Surrogate-model predictions

{"compound": "R-3m PtCoO2(0001) on P-3m1 PtS2(0001)", "method": "ML-predicted r²SCAN+rVV10", "remark": "this method failed a lab check: work of separation", "work of separation [J/m²]": 2.7}
{"compound": "Fd-3m Si(110) on I-42d ZnSnP2(100)", "method": "ML-predicted r²SCAN+rVV10", "work of separation [J/m²]": 1.6}
{"compound": "film of tetragonal FePd (001) on P-Ti3AlC (100)", "method": "ML-predicted r²SCAN+rVV10", "work of separation [J/m²]": 5}
{"compound": "P63/mmc BaNiO3(11-20) on R-3c Ga2O3(10-11)", "method": "ML-predicted r²SCAN+rVV10", "work of separation [J/m²]": 1}
{"compound": "film of cubic V3Sb (111) on cubic ZrO2 (111)", "method": "ML-predicted r²SCAN+rVV10", "remark": "this method failed a lab check: work of separation", "work of separation [J/m²]": 2.1}
{"compound": "film of hexagonal La (0001) on monoclinic Co2Al9 (101)", "method": "ML-predicted r²SCAN+rVV10", "work of separation [J/m²]": 2.9}
{"compound": "film of tetragonal MoO2 (100) on cubic YZn (110)", "method": "ML-predicted r²SCAN+rVV10", "work of separation [J/m²]": 3}
{"compound": "film of cubic RhSi (111) on hexagonal MoP (0001)", "method": "ML-predicted r²SCAN+rVV10", "work of separation [J/m²]": 4.9}
{"compound": "film of cubic NaBr (110) on cubic MgAl2O4 (110)", "method": "ML-predicted r²SCAN+rVV10", "work of separation [J/m²]": 0.7}
{"compound": "R-3m Sb2Te3(0001) on R-3m Al4C3(0001)", "method": "ML-predicted r²SCAN+rVV10", "work of separation [J/m²]": 0.4}
{"compound": "film of hexagonal Nb3S4 (10-10) on face-centered cubic Al (110)", "method": "ML-predicted r²SCAN+rVV10", "work of separation [J/m²]": 1.6}
{"compound": "film of orthorhombic SnS (100) on cubic RbAu (110)", "method": "ML-predicted r²SCAN+rVV10", "work of separation [J/m²]": 0.6}
{"compound": "film of anti-ThCr2Si2-type Gd2BiO2 (001) on hexagonal Sc5Si3 (10-10)", "method": "ML-predicted r²SCAN+rVV10", "work of separation [J/m²]": 2.3}
{"compound": "Fm-3m Mg2Sn(110) on F-43m ScAuSn(100)", "method": "ML-predicted r²SCAN+rVV10", "work of separation [J/m²]": 1.5}
{"compound": "C2/m TaAs2(20-1) on Pm-3m YbHg(100)", "method": "ML-predicted r²SCAN+rVV10", "work of separation [J/m²]": 2.6}
{"compound": "Pnma PtGe(001) on P4/mmm TaRu(110)", "method": "ML-predicted r²SCAN+rVV10", "work of separation [J/m²]": 3.6}